Neural-network predictions

* 1L-ZrS3/Ti2CCl2: ML-r2SCAN+rVV10 with HSE06 band edges (remark: this method failed a lab check) ΦBn 0.23 eV
* non-crystalline GeSbSe (atomic ratio Ge:Sb:Se = 7:11:82): ML-r2SCAN+D3 (remark: a learned potential made the glass) formation energy E_f -0.03 eV/atom
* orthorhombic Co3In [Pmmn, #59]: ML-r²SCAN bulk modulus B0 142 GPa
* MgSb4Se7 [C2/m], Sb migration by the interstitial mechanism, charge: 3, path: the easiest: ML-HSE06 on a learned potential's paths diffusion barrier 0.58 eV